Estimates, from a fitted model

For each compound: ML-estimated lattice constant a [nm]; ML-estimated formation enthalpy [eV per atom]; ML-estimated bulk modulus [GPa]; ML-estimated average atomic volume [Å³]; ML-estimated Debye characteristic temperature [K]
AsRh3Sc (Pm-3m, cubic) | 0.4848, -0.8, 180, 15.0, 316
F6LiMoTl2 (Fm-3m, cubic) | 0.743, -2.4, 49, 14.9, 233
Al8Fe4Sr (I4/mmm, tetragonal) | 0.884, -0.30, 100, 15.6, 487
Bi2CaO6 (P-31m, trigonal) | 0.5418, -1.5, 90, 14.5, 314
LiNi0.19Ti0.01Al0.3Co0.5Ge2 (R-3m, rhombohedral) | 0.694, -0.31, 90, 15.2, 373
AlCe3NiS7 (P63, hexagonal) | 1.034, -1.9, 65, 22, 288
CdZn3 (Fm-3m) | 0.3998, -0.02, 59, 16.9, 276
Cu0.55In0.05Sn0.24Pb0.16 (P63/mmc, hexagonal) | 0.5863, -0.04, 80, 17.9, 230
Tm4CoCd (F-43m) | 1.361, -0.30, 66, 25, 204
Nb0.92Ti0.08N (Fm-3m) | 0.5488, -1.2, 300, 10.5, 493
BaLa2O5Pd (P4/mbm, tetragonal) | 0.675, -3.0, 120, 15.4, 339
MnB1.4C0.6 (P6/mmm, hexagonal) | 0.3389, -0.24, 200, 7.9, 802
Co3Yb (Pm-3m, cubic) | 0.4351, -0.14, 120, 14.2, 258
AlFS (P4/nmm, tetragonal) | 0.3823, -2.4, 77, 15.1, 522